All values below are estimates from a machine-learned model of what the named method would give, not calculations or measurements. Some random noise has been added.

Going by estimated HSE, the association energy (neutral defects, positive if bound) for the Ge-Ca pair (GeZr–CaZr) in ZrSiO<sub>4</sub> (zirconium silicate) (I4<sub>1</sub>/amd, No. 141) should be about 0.8 eV.
The binding energy (positive if they attract) (between neutral defects) obtained with estimated HSE for the Ta(i)-O(i) associate in h-boron nitride is 4.28 eV.
Density functional theory with estimated HSE puts the binding energy (positive if they attract) (between neutral defects) for vanadium on Al's site next to interstitial Fe in wurtzite AlN (P63mc) at about 0.77 eV.
Estimated HSE puts the binding energy for neutral defects (positive means attraction) for Cd on Ga's site next to P on N's site in wurtzite GaN (P63mc) at 0.5 eV.
The estimated HSE prediction for the pair dissociation energy (energy needed to split the neutral pair into isolated neutral defects) of WSe2 monolayer with a single zirconium atom replacing W sitting right next to an empty W lattice site is 0.3 eV.
For the Pt_{i}-Pd_{Ti} associate in anatase (titanium(IV) oxide), we find the estimated HSE binding energy (energy released on pairing) for neutral defects to be about 3.5 eV.
Q: What is the estimated HSE binding energy E_b for neutral defects (positive = bound) for the complex formed by a Nb dopant on a Zn site and a N dopant on a Se site (NbZn–NSe) in ZnSe (zinc selenide)? A: about 3.9 eV.
With estimated HSE, the Eb (neutral defects, energy cost of separating the pair) for Be on Sc's site next to interstitial Sc in cubic Sc2O3 (Ia-3) is 7.52 eV.
Within the estimated HSE approximation, the binding energy of the complex (> 0 is attractive) for neutral defects for an interstitial Sc atom adjacent to a Na atom occupying a Cu lattice site in cuprite dicopper oxide takes the value 1.5 eV.
Going by estimated HSE, the binding energy Eb for neutral defects (positive means attraction) for N on Se's site next to interstitial F in zinc-blende ZnSe (F-43m) should be 0.93 eV.
This section concerns a Te–Ti defect pair (TeP–TiIn) in zincblende InP, whose complex binding energy (energy cost of separating the pair) for neutral defects in estimated HSE is 0.4 eV.
Here the defect binding energy (pair and separate parts all uncharged, positive means bound) for a vacancy on the Mo sublattice in the first coordination shell of substitutional antimony on the Mo site in MoSe2 monolayer is given by estimated HSE as about 1.6 eV.
